Estimates for ideal, clean interfaces

Formula & Theory & Remark & Work of separation [J/m²] \\
\hline
PtSn (10-10) [P63/mmc] deposited on VIr3 (100) [Pm-3m] & surrogate r2SCAN+rVV10 & - & 3.22 \\
P63/m Ti3Se4(10-10) on P41212 SiO2(100) & surrogate r2SCAN+rVV10 & this method failed a lab check: work of separation & 1.74 \\